At the ML-r2SCAN meta-GGA level, Sr2Au17 [R-3m, #166] shows a plasma frequency along the direction where it is lowest of 4.2 eV.
According to ML-r2SCAN meta-GGA, Yb2NiPt [P-1, #2] has a plasma frequency along the direction where it is lowest of 1.9 eV.
According to ML-r2SCAN meta-GGA, La3Au8Sn3 [C2/m, #12] has a plasma frequency along the direction where it is lowest of 2.7 eV.
According to ML-r2SCAN meta-GGA, WMnAl [Imma] has a plasma frequency along the direction where it is lowest of 1.8 eV.
According to ML-r²SCAN+rVV10, La12Al5Pt [C2/m] has a plasma frequency along the direction where it is lowest of 1.6 eV.
According to ML-r2SCAN meta-GGA, MgCo3B2 [P6/mmm] has a plasma frequency along the direction where it is lowest of 3.1 eV.
At the ML-r2SCAN meta-GGA level, Ba3CaSc3 [C222, #21] shows a plasma frequency along the direction where it is lowest of 0.9 eV.
At the ML-r2SCAN meta-GGA level, Hf3MnNi12 [P4/mmm, #123] shows a plasma frequency along the direction where it is lowest of 1.8 eV.
At the ML-r2SCAN meta-GGA level, Sc6FeIr5 [Cmmm, #65] shows a plasma frequency along the direction where it is lowest of 3.6 eV.
According to ML-r2SCAN meta-GGA, TiTaW [Imma, #74] has a plasma frequency along the direction where it is lowest of 3.8 eV.
At the ML-r2SCAN meta-GGA level, Ti4Ga3 [P6/mmm, #191] shows a plasma frequency along the direction where it is lowest of 3.1 eV.
According to ML-r2SCAN meta-GGA, Sr2Mn9Al3Zn4Cu41 [Pm, #6] has a plasma frequency along the direction where it is lowest of 2.6 eV.
At the ML-r2SCAN meta-GGA level, ZnRuRh [P3m1] shows a plasma frequency along the direction where it is lowest of 4.1 eV.
At the ML-r2SCAN meta-GGA level, Ta3ZnAl3 [Imm2, #44] shows a plasma frequency along the direction where it is lowest of 2.1 eV.
At the ML-r2SCAN meta-GGA level, Pt3Mg3Zn [C2/m] shows a plasma frequency along the direction where it is lowest of 4.5 eV.
According to ML-r2SCAN meta-GGA, Mg2Pd6Cu [P4_2/mnm, #136] has a plasma frequency along the direction where it is lowest of 3.6 eV.
At the ML-r2SCAN meta-GGA level, Mg2CaPd2Pt7 [R-3m, #166] shows a plasma frequency along the direction where it is lowest of 2.2 eV.
According to ML-r²SCAN+rVV10, MoGe2P6 [P-1, #2] has a plasma frequency along the direction where it is lowest of 0.9 eV.
According to ML-r2SCAN meta-GGA, La5Au4Ga [P4/mmm, #123] has a plasma frequency along the direction where it is lowest of 3.6 eV.
According to ML-r2SCAN meta-GGA, HfMgAgAu [P4mm, #99] has a plasma frequency along the direction where it is lowest of 5.0 eV.
According to ML-r2SCAN meta-GGA, MnPt5 [P4/mmm] has a plasma frequency along the direction where it is lowest of 3.9 eV.
At the ML-r2SCAN meta-GGA level, SrPt2CuRh [Pmc2_1, #26] shows a plasma frequency along the direction where it is lowest of 2.4 eV.
At the ML-r2SCAN meta-GGA level, Co5Si [Cm, #8] shows a plasma frequency along the direction where it is lowest of 4.4 eV.
At the ML-r2SCAN meta-GGA level, Mg2Rh2Sc3 [C2/m] shows a plasma frequency along the direction where it is lowest of 2.7 eV.
According to ML-r2SCAN meta-GGA, Y9Pd2Pt4 [Amm2, #38] has a plasma frequency along the direction where it is lowest of 1.7 eV.
According to ML-r2SCAN meta-GGA, Sr2Pd6AlAs [R3, #146] has a plasma frequency along the direction where it is lowest of 1.1 eV.
At the ML-r2SCAN meta-GGA level, Au5InSn [P4/mmm, #123] shows a plasma frequency along the direction where it is lowest of 7.2 eV.
According to ML-r2SCAN meta-GGA, Mg2Ta5Al28Pd18 [P4/mmm] has a plasma frequency along the direction where it is lowest of 2.4 eV.
According to ML-r2SCAN meta-GGA, Sc3Zr3PtS2 [P-62m] has a plasma frequency along the direction where it is lowest of 1.7 eV.
According to ML-r2SCAN meta-GGA, Cu4AuGa [Pmmn] has a plasma frequency along the direction where it is lowest of 7.1 eV.
At the ML-r²SCAN+rVV10 level, LaAsTe [P4/nmm, #129] shows a plasma frequency along the direction where it is lowest of 0.7 eV.
According to ML-r2SCAN meta-GGA, SrScCo10 [Pmmm, #47] has a plasma frequency along the direction where it is lowest of 3.4 eV.